Surrogate-model predictions

β-gallium oxide [C2/m], interstitial Re (Re_i) diffusion, 3+ charge state
functional: estimated r2SCAN meta-GGA
migration barrier: 1.37 eV

La2O3 [P-3m1], Cd migration by the vacancy mechanism, hexagonal, on La's site, paired with a vacancy of La, charge -4
functional: ML-HSE06 hybrid DFT
migration barrier: 1.36 eV

CdTe [F-43m], Nb migration by the vacancy mechanism, zinc-blende, on Cd's site, paired with a vacancy of Cd, charge -2
functional: estimated HSE06 hybrid DFT
migration barrier: 1.51 eV

zinc-blende gallium arsenide [F-43m], interstitial W (W_i) diffusion, 1+ charge state
functional: estimated HSE06 hybrid DFT
migration barrier: 1.23 eV

wurtzite aluminum nitride [P63mc], interstitial Ge (Ge_i) diffusion, 2+ charge state
functional: ML-predicted r2SCAN meta-GGA
migration barrier: 1.24 eV

SiGe [F-43m], Be migration by the interstitial mechanism, ordered zinc-blende, charge 0
functional: ML-estimated HSE06 hybrid DFT
migration barrier: 0.73 eV

GeO2 [P42/mnm], W migration by the interstitial mechanism, rutile, charge +2
functional: surrogate HSE06 hybrid DFT
migration barrier: 2.05 eV

3C-silicon carbide [F-43m], diffusion of Si-site Bi via Si vacancies, 1+ charge state
functional: estimated HSE06 hybrid DFT
migration barrier: 7.05 eV

rock-salt magnesium oxide [Fm-3m], interstitial Cl (Cl_i) diffusion, 1- charge state
functional: ML-predicted HSE06 hybrid DFT
migration barrier: 1.43 eV

ordered ferroelectric HZO [Pc], interstitial Cr (Cr_i) diffusion, 3+ charge state
functional: ML-r2SCAN meta-GGA
migration barrier: 2.63 eV

Si [Fd-3m], Ca migration by the vacancy mechanism, diamond-cubic, on Si's site, paired with a vacancy of Si, charge +2
functional: ML-estimated r2SCAN meta-GGA
migration barrier: 2.08 eV

anatase titanium dioxide [I41/amd], interstitial Cu (Cu_i) diffusion, 3+ charge state
functional: estimated HSE06 hybrid DFT
migration barrier: 1.13 eV